crystal, symmetry, system, method, remark, result
LaAlO3(11−20) (rhombohedral perovskite type)–Fe(110) interface, -, -, ML-r2SCAN+rVV10, this method failed a lab check, work of separation W_sep 1.74 J/m2
(101)-oriented Tl8C2I3Br3 surface, P-1, -, ML-r2SCAN meta-GGA, -, IP 5.28 eV
GeSi7O16, P3_121, Al interstitial defect (Al_i), "an ML model of the study of a defect (r2SCAN, against HSE06's band edges)", further charges may be stable, "formation energy of the defect with the Fermi level at mid-gap, under growth conditions that favour it 4.30 eV"
melt-quenched amorphous Ga0.85Mg0.15O1.425, -, -, ML-r2SCAN meta-GGA, a learned potential made the glass, estimated band gap Eg including band-tail states 3.16 eV